Surrogate-model predictions

tetragonal hafnium dihydride (101)/cubic scandium trialuminide (100) stack; estimated r2SCAN+rVV10; interfacial work of separation: 2.51 J/m²